A fitted model's guesses for known or invented materials.

Calculations on hexagonal ZnO(10-10) with a cubic YMg(100) overlayer with ML-r²SCAN+rVV10 (remark: this method failed a lab check) yield a work of separation of 3.06 J/m².
Calculations on orthorhombic Na3AgO2(001) with a tetragonal Pd4Se(100) overlayer with ML-r²SCAN+rVV10 (remark: this method failed a lab check) yield a work of separation of 1.28 J/m².
With ML-r²SCAN+rVV10, we obtain for trigonal Te(10-10) with a tetragonal PbClF(001) overlayer (remark: this method failed a lab check) a work of separation of 0.24 J/m².
Calculations on fcc Rh(111) with a tetragonal MoSi2(110) overlayer with ML-r²SCAN+rVV10 (remark: this method failed a lab check) yield a work of separation of 5.16 J/m².